Estimated by a model fitted to DFT

{"formula": "P63/m Ti3Se4(10-10) on Pnma Ni2Si(001)", "xc": "ML-r²SCAN+rVV10", "separation work [J/m2]": 2.16}
{"formula": "Ba2NF (0001) on top of SrZnF4 (112)", "xc": "ML-r²SCAN+rVV10", "separation work [J/m2]": 1.15}
{"formula": "tantalum disilicide (11−21) with a lithium (110) overlayer", "xc": "ML-r²SCAN+rVV10", "remark": "this method has passed no lab check, and failed one on pairs that react", "ideal work of separation (W_sep) [J/m2]": 2.18}
{"formula": "titanium diboride (0001) on top of SrCaGe (001)", "xc": "ML-r²SCAN+rVV10", "remark": "this method failed a lab check: work of separation", "separation work [J/m2]": 2.18}
{"formula": "nickel monoboride (010) on top of platinum monogermanide (001)", "xc": "ML-r²SCAN+rVV10", "separation work [J/m2]": 2.22}
{"formula": "P63/mmc Ti3Al(10-10) on R-3m PtCoO2(01-12)", "xc": "ML-r²SCAN+rVV10", "separation work [J/m2]": 4.2}
{"formula": "copper germanide (100) on top of silver selenate (001)", "xc": "ML-r²SCAN+rVV10", "remark": "this method failed a lab check: work of separation", "separation work [J/m2]": 1.19}
{"formula": "P-3m1 Ta2C(0001) on R-3m RbYS2(0001)", "xc": "ML-r²SCAN+rVV10", "remark": "this method failed a lab check: work of separation", "separation work [J/m2]": 0.34}
{"formula": "P6/mmm YSi2(10-11) on Fm-3m MgS(100)", "xc": "ML-r²SCAN+rVV10", "remark": "this method failed a lab check: work of separation", "separation work [J/m2]": 0.41}
{"formula": "Pnma Ni2Si(101) on Immm Ti3B4(001)", "xc": "ML-r²SCAN+rVV10", "separation work [J/m2]": 4.13}
{"formula": "P21/c Mg3P2O8(011) on Pnnm FeP2(001)", "xc": "ML-r²SCAN+rVV10", "separation work [J/m2]": 0.62}
{"formula": "palladium (100) on top of V6Si5 (110)", "xc": "ML-r²SCAN+rVV10", "separation work [J/m2]": 4.66}
{"formula": "hexagonal carbon (0001) on top of potassium chloride (100)", "xc": "ML-r²SCAN+rVV10", "remark": "this method failed a lab check: work of separation", "separation work [J/m2]": 0.26}
{"formula": "cobalt monosilicide (001) with an iron (110) overlayer", "xc": "ML-r²SCAN+rVV10", "remark": "this method has passed no lab check, and failed one on pairs that react", "ideal work of separation (W_sep) [J/m2]": 3.75}
{"formula": "BaMoO3 (100) on top of palladium disulfide (001)", "xc": "ML-r²SCAN+rVV10", "remark": "this method failed a lab check: work of separation", "separation work [J/m2]": 1.49}
{"formula": "zirconium disilicide (001) on top of Co2MnGe (100)", "xc": "ML-r²SCAN+rVV10", "separation work [J/m2]": 4.18}
{"formula": "tetragonal molybdenum dioxide (001) on top of Nb3Al2C (100)", "xc": "ML-r²SCAN+rVV10", "separation work [J/m2]": 3.21}
{"formula": "niobium (110) on top of Ti3Se4 (10-10)", "xc": "ML-r²SCAN+rVV10", "separation work [J/m2]": 2.17}
{"formula": "Im-3m W(111) on Fm-3m CdF2(111)", "xc": "ML-r²SCAN+rVV10", "remark": "this method failed a lab check: work of separation", "separation work [J/m2]": 1.61}
{"formula": "Nb5B6 (010) on top of yttrium platinum antimonide (110)", "xc": "ML-r²SCAN+rVV10", "remark": "this method failed a lab check: work of separation", "separation work [J/m2]": 2.96}
{"formula": "vanadium aluminum carbide (0001) on top of BaSiN2 (010)", "xc": "ML-r²SCAN+rVV10", "remark": "this method failed a lab check: work of separation", "separation work [J/m2]": 0.73}
{"formula": "Pnma Pt2Ge3(100) on I41/amd Mo2N(100)", "xc": "ML-r²SCAN+rVV10", "separation work [J/m2]": 2.97}
{"formula": "terbium arsenate (100) on top of indium monoselenide (0001) (P63/mmc)", "xc": "ML-r²SCAN+rVV10", "separation work [J/m2]": 0.27}
{"formula": "magnesium (10-11) on top of Co2FeAl (110)", "xc": "ML-r²SCAN+rVV10", "separation work [J/m2]": 2.48}
{"formula": "tungsten diboride (0001) on top of manganese(II) fluoride (100)", "xc": "ML-r²SCAN+rVV10", "remark": "this method failed a lab check: work of separation", "separation work [J/m2]": 1.84}
{"formula": "scandium fluoride (100) on top of Ba2ZrO4 (001)", "xc": "ML-r²SCAN+rVV10", "separation work [J/m2]": 1.46}
{"formula": "potassium oxide (110) on top of SrBi2O4 (100)", "xc": "ML-r²SCAN+rVV10", "separation work [J/m2]": 0.39}
{"formula": "copper indium oxide (01-12) on top of yttrium orthovanadate (110)", "xc": "ML-r²SCAN+rVV10", "separation work [J/m2]": 0.95}
{"formula": "titanium digermanide (010) on top of sodium phosphide (10-10)", "xc": "ML-r²SCAN+rVV10", "remark": "this method failed a lab check: work of separation", "separation work [J/m2]": 0.92}
{"formula": "iridium (111) on top of terbium arsenide (100)", "xc": "ML-r²SCAN+rVV10", "separation work [J/m2]": 2.96}
{"formula": "BaPd (010) on top of FeNi3 (100)", "xc": "ML-r²SCAN+rVV10", "separation work [J/m2]": 1.83}
{"formula": "P-6m2 WC(11-20) on R-3c Ti2O3(0001)", "xc": "ML-r²SCAN+rVV10", "separation work [J/m2]": 3.03}